Formula; Space group; Theory; Vibrational Helmholtz free energy at 100 K [meV atom⁻¹]
BaGa₂Cu₂PbF₁₂; C2/m, #12; ML-r2SCAN+U; 40.0
ordered Ba₂.₂₅Ca₀.₇₅Al₄O₉; P3, #143; ML-r²SCAN; 71.8
Zr₅O₃; C2, #5; ML-r²SCAN; 47.6
Y2MgSnO6; P21/c; ML-r²SCAN; 63.1
Rb₂ZnH₄; Pnma, #62; ML-r²SCAN; 94.8
Hf₂Ge₂As₂Se₂S₉; Cmmm, #65; ML-r2SCAN+rVV10; 32.5
FrNiP₃O₉; R32, #155; ML-r2SCAN+U; 89.9
BaCd₂As₂; Fddd, #70; ML-r2SCAN+rVV10; 11.8
CaBr₂; Pnma, #62; ML-r2SCAN+rVV10; 15.1
P₄O₁₀; R3, #146; ML-r²SCAN; 105.3
Mn2GeSe4; Pnma; ML-r²SCAN; 21.1
SrCd₂P₂; P3̄m1, #164; ML-r²SCAN; 23.4
MgCaHgSb₂; Cmc2₁, #36; ML-r2SCAN+rVV10; 14.7
ZnMnAs₂O₇; P2₁/c, #14; ML-r2SCAN+U; 69.4
MnS₂O₈; P3̄, #147; ML-r2SCAN+U+rVV10; 96.1
MnCrVS₄; Cm, #8; ML-r²SCAN; 40.5